Task: estimate the ML-r²SCAN result for Cu3TaSeS3 in F222.
Answer: ε_ion 0.433

Q: What does ML-HSE give for Ba2UO2(PO4)2 in P-1?
A: The high-frequency polarizability α∞ is 21.6 Å³ per formula unit.

Task: estimate the ML-HSE result for the strontium palladium oxide SrPdO3 in Pbca.
Answer: estimated lowest direct bandgap 2.33 eV

Q: What does ML-r²SCAN shifted to the HSE06 gap give for Zn4Si7Ge21N40 in P63/mcm?
A: The direct absorption onset at α = 10 μm⁻¹ is 5.06 eV.

Q: What does ML-r²SCAN give for intermetallic La6NbRhIr2 in R3?
A: The imaginary part of the dielectric constant due to interband transitions at 0.5 eV is 63.

Task: estimate the ML-r²SCAN result for the (10-1) surface of C10H18O4 in P-1.
Answer: estimated Eg,surf 4.80 eV

Task: estimate the ML-r²SCAN result for BaZnGaFe6Ni2Pd5 in P2/m.
Answer: D_calc 8.43 g/cm3

Task: estimate the ML-r²SCAN result for SrLa3SbSe4 in Cmc21.
Answer: largest energy harvesting figure of merit e31,f²/ε 0.76 GPa

Q: What does ML-r²SCAN give for Ca2Al3Ni2Ir3 in P63/mmc?
A: The CIELAB lightness L* is 80.3.

Task: estimate the ML-r²SCAN + spin-orbit coupling result for AgScEuTe2Se in Cmcm.
Answer: SOC-induced conduction-band spin splitting 0.0 meV

Q: What does ML-r²SCAN give for the iron hafnium silicide Fe2HfSi in Fm-3m?
A: The second-order elastic constant C12 is 131 GPa.

Task: estimate the ML-r²SCAN + spin-orbit coupling result for Mg4Sb3Te7PS3 in Ima2.
Answer: magnitude of the valence-band spin splitting 30.41 meV